compound  space group  theory  formation energy [eV/atom]
ZrNbSn4Pd9  P63/mmc  ML-r²SCAN  -0.53
Y3Ge2Cl  P-3m1, No. 164  ML-HSE  -1.31
Ta2Cu9Ag9Ru4  P4/mmm, No. 123  ML-r²SCAN  0.05
Fe6Co3Sn7Ge2  P6mm, No. 183  ML-r²SCAN  0.07
Y2Pt4GaSn3  P-4m2  ML-r²SCAN  -0.88
Na2TlScF6  R3, No. 146  ML-r2SCAN+rVV10  -3.32
Co4Ge3Te5  Pc  ML-r²SCAN  -0.11
BaZr(AsO4)2  P-1, No. 2  ML-r2SCAN+rVV10  -2.43